Estimates, from a fitted model

Each compound, then its ML-estimated elastic stiffness constant C11 [GPa]
BiSF = 92
Nb0.65Mo0.35 = 330
Mg0.99Mn0.01O2H2 = 159
Re-Al compound Re0.8Al0.2 = 460
gold germanide Au0.95Ge0.05 (Fm-3m) = 183
SeS2 = 14.8
Mg0.97Li0.03 = 60
La-Gd compound La0.33Gd0.67 = 57
lead strontium palladium fluoride Pb0.25Sr0.75PdF4 = 85
Ti-Ni-Au compound Ti3Ni0.77Au0.23 = 213
Mg0.99Nd0.01O2H2 = 158
Mo-In-Er compound Mo3In3.29Er3.71 = 150
Sr(PS3)2 = 44.9
CoCr2O6Ti = 341
Nd2Dy2Ir2Cl2O9 = 201
Ge4As3 = 99
Te0.4Cu0.6 = 95
PtC = 284
Ge7N4O8 = 160
EuSn2TeSe2 = 85
Y-La compound Y0.12La0.88 = 43.3
V-Ta-Nb compound VTaNb = 260
P4N3Br11 = 16.4
holmium iron fluoride Ho0.05Fe0.95F3 = 53
tantalum vanadium boride TaVB = 490
V-Cr compound V0.72Cr0.28 = 278
holmium rhodium silicide HoRhSi3 = 201
barium manganese oxide Ba0.02Mn0.98O2 = 274
LaRu4Ga12 = 199
Pt-Ir compound Pt0.3Ir0.7 = 518
Nb-Al-Ru compound NbAlRu = 304
Ni2Au = 236